# Values estimated by a neural network for real and hypothetical materials (not first-principles results)

[ML-HSE06 on a learned potential's paths] ZnTa4O11 (space group P43212), Zn migration by the vacancy mechanism, charge: 2, path: the easiest: migration barrier = 1.29 eV
[ML-r2SCAN+U+rVV10] Cr(AsO4)2Br (space group C2/m): plasma frequency = 0.92 eV
[ML-r2SCAN] Ca2IrSi (space group P21/m, no. 11): bulk modulus = 60 GPa
[ML-HSE06 with spin–orbit coupling] InAs/CdSe heterostructure on AlAs0.375Sb0.625(001) (remark: this method failed a lab check): electron barrier from the first layer into the second = 0.20 eV
[ML-r2SCAN] crystalline Pd3TiN4/ZrO2 (remark: a learned potential made the glass; this method failed a lab check): effective work function = 4.29 eV
[ML-LDA] Ge4Nb5 (space group Cmc21, no. 36): bulk modulus = 190 GPa
[ML-r2SCAN] Co4Ga (space group P-1, no. 2): shear modulus = 71 GPa
[ML-r2SCAN+rVV10] amorphous Ta2O5–GeO2–ZnO–Al2O3 (50 mol% Ta2O5, 33.8 mol% GeO2, 12.3 mol% ZnO, 3.8 mol% Al2O3) (remark: a learned potential made the glass): formation energy = -2.70 eV/atom
[ML-r2SCAN] Na4(SeO4)2·3H2O (space group Fdd2, no. 43), V_{Se}[0], Se-rich: formation energy = 5.20 eV
[ML-r2SCAN+rVV10] BCs2InTe5 (space group P-1, no. 2): predicted band gap = 1.40 eV
[ML-HSE06] LaTiTaN4 (space group Pbca): predicted band gap = 1.38 eV
[ML-r2SCAN] B5H2K3O10 (space group P21/c, no. 14): formation energy = -2.35 eV/atom